Surrogate-model predictions

Task: estimate the ML-predicted r2SCAN+rVV10 result for Bi₂O₂S(021) on top of Cu₂S(102).
Answer: work of separation (WoS) 0.82 J m-2

Task: estimate the ML-predicted r2SCAN+rVV10 result for NdMg₂(111) on top of InTe(100).
Answer: work of separation (WoS) 1.84 J m-2

Q: What does ML-predicted r2SCAN+rVV10 give for P63/mmc Ti3Al(10-10) on R-3m Cs2O(0001) (remark: this method failed a lab check: work of separation)?
A: The work of separation (WoS) is 0.67 J m-2.

Task: estimate the ML-predicted r2SCAN+rVV10 result for RuAl(100) on top of YCu₅(0001).
Answer: work of separation (WoS) 4.39 J m-2

Task: estimate the ML-predicted r2SCAN+rVV10 result for LaMg₂(100) on top of SrPd₂(100).
Answer: work of separation (WoS) 2.47 J m-2

Q: What does ML-predicted r2SCAN+rVV10 give for body-centered cubic W(110) on top of V₃B₂(100)?
A: The work of separation (WoS) is 5.95 J m-2.

Task: estimate the ML-predicted r2SCAN+rVV10 result for ErMg(111) on top of β-Co(111).
Answer: work of separation (WoS) 3.2 J m-2

Task: estimate the ML-predicted r2SCAN+rVV10 result for Ca(001) on top of WSi₂(001) (molybdenum disilicide type) (remark: this method has passed no lab check, and failed one on pairs that react).
Answer: interfacial cleavage energy 2.63 J m-2

Task: estimate the ML-predicted r2SCAN+rVV10 result for PtF₄(110) on top of La₂Pd₂O₅(100).
Answer: work of separation (WoS) 2.39 J m-2

Task: estimate the ML-predicted r2SCAN+rVV10 result for ZrRh₃(111) on top of KI(110) (remark: this method failed a lab check: work of separation).
Answer: work of separation (WoS) 0.8 J m-2

Q: What does ML-predicted r2SCAN+rVV10 give for Mo₃Si(110) on top of NaF(100) (remark: this method failed a lab check: work of separation)?
A: The work of separation (WoS) is 0.86 J m-2.

Q: What does ML-predicted r2SCAN+rVV10 give for hexagonal C(0001) on top of CuGaO₂(011̄2) (remark: this method failed a lab check: work of separation)?
A: The work of separation (WoS) is 0.38 J m-2.

Q: What does ML-predicted r2SCAN+rVV10 give for Na₃OCl(110) on top of CdZnTe₂(100) [zincblende (110)]?
A: The work of separation (WoS) is 0.82 J m-2.

Task: estimate the ML-predicted r2SCAN+rVV10 result for R-3c Ni3C(11-23) on I4/mcm Nb5Si3(101).
Answer: work of separation (WoS) 4.23 J m-2

Task: estimate the ML-predicted r2SCAN+rVV10 result for ZrAl₃(001) on top of AlInAs₂(001) [zincblende (100)] (remark: this method failed a lab check: work of separation).
Answer: work of separation (WoS) 1.66 J m-2

Task: estimate the ML-predicted r2SCAN+rVV10 result for NbAs(101) on top of KNdS₂(0001) (remark: this method failed a lab check: work of separation).
Answer: work of separation (WoS) 0.49 J m-2

Q: What does ML-predicted r2SCAN+rVV10 give for tetragonal GeO₂(110) on top of Ge(110)?
A: The work of separation (WoS) is 1.31 J m-2.

Task: estimate the ML-predicted r2SCAN+rVV10 result for CuAu₃(110) on top of Cr₃C(010).
Answer: work of separation (WoS) 4.26 J m-2

Task: estimate the ML-predicted r2SCAN+rVV10 result for ScS(100) on top of HfO₂(001) (Pbca) (remark: this method failed a lab check: work of separation).
Answer: work of separation (WoS) 1.67 J m-2

Task: estimate the ML-predicted r2SCAN+rVV10 result for P63/mmc TaS2(0001) on P63/mmc Ti2InN(0001).
Answer: work of separation (WoS) 3.14 J m-2

Q: What does ML-predicted r2SCAN+rVV10 give for YIr₂(100) on top of ZrMo₂(110)?
A: The work of separation (WoS) is 4.45 J m-2.

Task: estimate the ML-predicted r2SCAN+rVV10 result for AgIn₅Se₈(001) on top of LiCoO₂(101̄4).
Answer: work of separation (WoS) 0.54 J m-2

Task: estimate the ML-predicted r2SCAN+rVV10 result for NiSi(111) on top of TiB₂(0001).
Answer: work of separation (WoS) 5.05 J m-2

Task: estimate the ML-predicted r2SCAN+rVV10 result for SrF₂(111) on top of La₂O₂S(0001).
Answer: work of separation (WoS) 1.27 J m-2

Task: estimate the ML-predicted r2SCAN+rVV10 result for TiRe(110) on top of NaI(100) (remark: this method failed a lab check: work of separation).
Answer: work of separation (WoS) 0.76 J m-2

Q: What does ML-predicted r2SCAN+rVV10 give for Pt₂Si(100) on top of YZn(100)?
A: The work of separation (WoS) is 3.74 J m-2.

Q: What does ML-predicted r2SCAN+rVV10 give for I41/amd ZrSiO4(100) on P-3m1 AgScSe2(10-10)?
A: The work of separation (WoS) is 0.47 J m-2.

Q: What does ML-predicted r2SCAN+rVV10 give for SrZrN₂(101̄4) on top of AlF₃(112̄0)?
A: The work of separation (WoS) is 0.69 J m-2.

Q: What does ML-predicted r2SCAN+rVV10 give for I4/mcm W2B(101) on I41/amd HfSiO4(101) (remark: this method failed a lab check: work of separation)?
A: The work of separation (WoS) is 2.01 J m-2.

Q: What does ML-predicted r2SCAN+rVV10 give for CuAu(110) on top of Ac(110)?
A: The work of separation (WoS) is 2.62 J m-2.

Task: estimate the ML-predicted r2SCAN+rVV10 result for AgCoO₂(101̄0) on top of TiNiSn(110).
Answer: work of separation (WoS) 2.23 J m-2

Task: estimate the ML-predicted r2SCAN+rVV10 result for Pnma Ru2Si(001) on C2/m As2Te3(100) (remark: this method failed a lab check: work of separation).
Answer: work of separation (WoS) 1.59 J m-2